Estimates, from a fitted model

Columns: ML-estimated elastic constant C44 [GPa]; ML-estimated bulk modulus [GPa]
Mo₀.₈₅Al₀.₁₅ = 100 238
Ba₀.₆Sr₀.₄F₂ = 26 59
Re3P7 = 150 212
KYO₂ = 42 85
Na₄ScBr₇ = 9 16.6
Cs₅RuBr₉ = 4.6 11.6
Ni₂MnGa₀.₉₆Ge₀.₀₄ = 110 143
LaN₀.₀₄₈C₀.₉₁₂ = 27 72
CaIF = 13 24.4
Mg₀.₀₅Au₀.₉₅ = 37 165
AlO = 75 127
Pr₁.₉₉Tb₀.₀₁Ir₂O₇ = 78 186
F₂ (P6₃/mmc, #194) = 1.3 3.87
MgNi = 66 86
Rh0.95Pd0.05 = 160 262
Zn0.971Al0.029O (Fm-3m) = 73 166